Surrogate-model predictions

With surrogate HSE06, we obtain for the Lu_Hf substitutional defect as a nearest neighbour of one K atom in an interstitial position in HfO2 in Pca21 (remark: shallow levels aren't counted) a 0/-2 charge-state transition energy above the VBM of 5.76 eV.